Neural-network predictions for materials that may not exist (not calculations)

When Hf14S5 in Pnma is calculated with ML-r²SCAN (remark: without LO-TO splitting), the ω_max(Γ) is 339 cm-1.
We ran ML-r²SCAN+U on Fe4Bi2O9 in R-3c (remark: without LO-TO splitting) and found that its ω_max(Γ) is 717 cm-1.